Machine-learning estimates, not calculations

MAX-phase Zr2InN (0001)/cubic PbS (100)
functional: ML-predicted r²SCAN+rVV10
remark: this method failed a lab check: work of separation
work of separation: 3.2 J/m^2

orthorhombic MoP2 (010)/cubic LaMg2 (100)
functional: ML-predicted r²SCAN+rVV10
work of separation: 2.6 J/m^2

oP10-CrB4 (100)/hexagonal WSe2 (0001)
functional: ML-predicted r²SCAN+rVV10
remark: this method failed a lab check: work of separation
work of separation: 1.5 J/m^2

hexagonal Zr3Al3C5 (0001)/rhombohedral RbHoO2 (0001)
functional: ML-predicted r²SCAN+rVV10
remark: this method failed a lab check: work of separation
work of separation: 0.4 J/m^2

hexagonal La10Si8O3 (10-10)/orthorhombic FeSe2 (010)
functional: ML-predicted r²SCAN+rVV10
remark: this method failed a lab check: work of separation
work of separation: 1.9 J/m^2

P63/mcm Zr5Al3C(10-10) on P63/mcm Zr5Si3(10-10)
functional: ML-predicted r²SCAN+rVV10
work of separation: 4.2 J/m^2

WC-type MoP (0001)/tetragonal Sn (101)
functional: ML-predicted r²SCAN+rVV10
work of separation: 4.1 J/m^2

C15 ScNi2 (110)/monoclinic Ni3Sn4 (001)
functional: ML-predicted r²SCAN+rVV10
work of separation: 3.2 J/m^2

cementite-type Cr3C (010)/hexagonal Na3As (0001)
functional: ML-predicted r²SCAN+rVV10
remark: this method failed a lab check: work of separation
work of separation: 1.6 J/m^2

rhombohedral B13C2 (01-12)/hexagonal Ru (10-10)
functional: ML-predicted r²SCAN+rVV10
work of separation: 4.5 J/m^2

cubic CoSi2 (110)/triclinic In4Sn3O12 (001)
functional: ML-predicted r²SCAN+rVV10
remark: this method failed a lab check: work of separation
work of separation: 2.1 J/m^2

I4/mcm TiSb2(110) on P6/mmm BaAg5(11-21)
functional: ML-predicted r²SCAN+rVV10
work of separation: 1.5 J/m^2

antiperovskite Ti3AlN (100)/hexagonal Cr2AlC (0001)
functional: ML-predicted r²SCAN+rVV10
work of separation: 4.3 J/m^2

cubic LaZn (110)/orthorhombic Ge2ON2 (010)
functional: ML-predicted r²SCAN+rVV10
remark: this method failed a lab check: work of separation
work of separation: 3.5 J/m^2

β-TeO3 (01-12)/orthorhombic Ag2GeO3 (010)
functional: ML-predicted r²SCAN+rVV10
work of separation: 1.5 J/m^2

I41md NbAs(101) on P-3m1 MgO2H2(0001)
functional: ML-predicted r²SCAN+rVV10
remark: this method failed a lab check: work of separation
work of separation: 0.4 J/m^2